Estimates for ideal, clean interfaces

As2Te3 (001)/RbLuSe2 (0001) interface; estimated r2SCAN+rVV10; work per unit area to separate the interface into two free surfaces 0.38 J m⁻²
TiAl3 (112)/ZrSi2 (001) interface; estimated r2SCAN+rVV10; work per unit area to separate the interface into two free surfaces 2.73 J m⁻²
Cu6Sn5 (100)/Sr3SnO (110) interface; estimated r2SCAN+rVV10; work per unit area to separate the interface into two free surfaces 1.42 J m⁻²
PbTe (100)/Ag2SiO3 (001) interface; estimated r2SCAN+rVV10; work per unit area to separate the interface into two free surfaces 1.11 J m⁻²
P4/mcc TaTe4(110) on Fm-3m Pt(111); estimated r2SCAN+rVV10; work per unit area to separate the interface into two free surfaces 1.56 J m⁻²
Cu2SnTe3 (010)/Pd2Si (11-21) interface; estimated r2SCAN+rVV10; work per unit area to separate the interface into two free surfaces 1.1 J m⁻²
Zr (0001)/ZnO (11-20) interface; estimated r2SCAN+rVV10 (remark: this method failed a lab check: work of separation); work per unit area to separate the interface into two free surfaces 3.35 J m⁻²
Ti3AlC2 (0001)/K2O (111) interface; estimated r2SCAN+rVV10 (remark: this method failed a lab check: work of separation); work per unit area to separate the interface into two free surfaces 0.54 J m⁻²
Fm-3m YP(100) on P63/mmc Dy(10-10); estimated r2SCAN+rVV10; work per unit area to separate the interface into two free surfaces 1.57 J m⁻²
YPt2 (111)/PtGe2 (101) interface; estimated r2SCAN+rVV10; work per unit area to separate the interface into two free surfaces 2.73 J m⁻²
FeAl6 (001)/VTc (111) interface; estimated r2SCAN+rVV10; work per unit area to separate the interface into two free surfaces 4.69 J m⁻²
Im-3m Nb(100) on P4/nmm PrOCl(001); estimated r2SCAN+rVV10 (remark: this method failed a lab check: work of separation); work per unit area to separate the interface into two free surfaces 0.78 J m⁻²
TiRu (100)/CuCrO2 (01-12) interface; estimated r2SCAN+rVV10 (remark: this method failed a lab check: work of separation); work per unit area to separate the interface into two free surfaces 3.18 J m⁻²
BeTe (110)/Na2S (111) interface; estimated r2SCAN+rVV10; work per unit area to separate the interface into two free surfaces 0.23 J m⁻²
BaNb4O6 (100)/NbP (001) interface; estimated r2SCAN+rVV10; work per unit area to separate the interface into two free surfaces 3.44 J m⁻²
P4/nmm ThOTe(001) on R-3m CsICl2(11-20); estimated r2SCAN+rVV10; work per unit area to separate the interface into two free surfaces 0.2 J m⁻²
SmSI (0001)/SnS2 (0001) interface; estimated r2SCAN+rVV10; work per unit area to separate the interface into two free surfaces 0.16 J m⁻²
Ag2F (10-10)/HfN (100) interface; estimated r2SCAN+rVV10; work per unit area to separate the interface into two free surfaces 2.74 J m⁻²
ScGe (010)/Mo (110) interface; estimated r2SCAN+rVV10; work per unit area to separate the interface into two free surfaces 3.12 J m⁻²
Ta4AlC3 (0001)/Pt (100) interface; estimated r2SCAN+rVV10; work per unit area to separate the interface into two free surfaces 6.58 J m⁻²
P63/mmc Hf(10-10) on Pm-3m CsAu(110); estimated r2SCAN+rVV10 (remark: this method failed a lab check: work of separation); work per unit area to separate the interface into two free surfaces 1.56 J m⁻²
NdSe (100)/ZrSi (010) interface; estimated r2SCAN+rVV10; work per unit area to separate the interface into two free surfaces 1.43 J m⁻²
Ag2F (01-11)/SrS (100) interface; estimated r2SCAN+rVV10 (remark: this method failed a lab check: work of separation); work per unit area to separate the interface into two free surfaces 0.98 J m⁻²
Pm-3m YZn(111) on C2/c CaGa4O7(20-1); estimated r2SCAN+rVV10 (remark: this method failed a lab check: work of separation); work per unit area to separate the interface into two free surfaces 3.27 J m⁻²
Fd-3m LaNi2(100) on Fm-3m GeTe(100); estimated r2SCAN+rVV10 (remark: this method failed a lab check: work of separation); work per unit area to separate the interface into two free surfaces 2.19 J m⁻²
Ru (0001)/CuAl2 (211) interface; estimated r2SCAN+rVV10; work per unit area to separate the interface into two free surfaces 4.58 J m⁻²
Pnma Co2Si(101) on R-3 BiI3(01-12); estimated r2SCAN+rVV10 (remark: this method failed a lab check: work of separation); work per unit area to separate the interface into two free surfaces 1.61 J m⁻²
ScAl3 (110)/Pt2Si3 (10-10) interface; estimated r2SCAN+rVV10; work per unit area to separate the interface into two free surfaces 2.54 J m⁻²
Mg (0001) in contact with Si3N4 (10−10) (β-silicon nitride type); estimated r2SCAN+rVV10 (remark: this method failed its lab check); reversible work per unit area to separate the interface into two free surfaces 1.14 J m⁻²
FePt (100)/Ti2AlC (0001) interface; estimated r2SCAN+rVV10; work per unit area to separate the interface into two free surfaces 4.76 J m⁻²
SrSn2As2 (0001)/KLaTe2 (01-12) interface; estimated r2SCAN+rVV10 (remark: this method failed a lab check: work of separation); work per unit area to separate the interface into two free surfaces 0.27 J m⁻²
Cu (110)/BaAl2O4 (0001) interface; estimated r2SCAN+rVV10 (remark: this method failed a lab check: work of separation); work per unit area to separate the interface into two free surfaces 1.44 J m⁻²